WMoRh6 (No. 187) by ML-DFT-r2SCAN => optical absorption per unit volume of a small spherical particle in water between 700 and 1350 nm 2.74 μm²/μm³
TaCu3Ni2 (No. 42) by ML-DFT-r2SCAN => optical absorption per unit volume of a small spherical particle in water between 700 and 1350 nm 4.09 μm²/μm³
BaZn3Pd4 (No. 167) by ML-DFT-r2SCAN => optical absorption per unit volume of a small spherical particle in water between 700 and 1350 nm 5.94 μm²/μm³
CsRh4Ge3 (P4/nmm) by ML-r²SCAN+rVV10 => optical absorption per unit volume of a small spherical particle in water between 700 and 1350 nm 5.44 μm²/μm³
V2Rh3Ge (No. 65) by ML-DFT-r2SCAN => optical absorption per unit volume of a small spherical particle in water between 700 and 1350 nm 3.11 μm²/μm³
ReIr3Al4 (No. 47) by ML-DFT-r2SCAN => optical absorption per unit volume of a small spherical particle in water between 700 and 1350 nm 7.67 μm²/μm³
Ir4Cu5Pd (No. 2) by ML-DFT-r2SCAN => optical absorption per unit volume of a small spherical particle in water between 700 and 1350 nm 2.68 μm²/μm³
BaIrSb (No. 71) by ML-DFT-r2SCAN => optical absorption per unit volume of a small spherical particle in water between 700 and 1350 nm 6.35 μm²/μm³
La4Ga6Ni7Ag (No. 38) by ML-DFT-r2SCAN => optical absorption per unit volume of a small spherical particle in water between 700 and 1350 nm 5.65 μm²/μm³
CuNiIn (No. 194) by ML-DFT-r2SCAN => optical absorption per unit volume of a small spherical particle in water between 700 and 1350 nm 6.70 μm²/μm³
Ca2Pd3AgZn4 (No. 115) by ML-DFT-r2SCAN => optical absorption per unit volume of a small spherical particle in water between 700 and 1350 nm 3.38 μm²/μm³
Ba2Ir2InSn3 (No. 8) by ML-DFT-r2SCAN => optical absorption per unit volume of a small spherical particle in water between 700 and 1350 nm 7.69 μm²/μm³
PuAg4 (No. 74) by ML-DFT-r2SCAN => optical absorption per unit volume of a small spherical particle in water between 700 and 1350 nm 4.41 μm²/μm³
Zr8Ti8Nb3Mo (No. 139) by ML-DFT-r2SCAN => optical absorption per unit volume of a small spherical particle in water between 700 and 1350 nm 4.37 μm²/μm³
Ca2Lu3N4 (No. 164) by ML-DFT-r2SCAN => optical absorption per unit volume of a small spherical particle in water between 700 and 1350 nm 8.57 μm²/μm³
LaAgAuSi2 (I-4m2) by ML-DFT-r2SCAN => optical absorption per unit volume of a small spherical particle in water between 700 and 1350 nm 6.71 μm²/μm³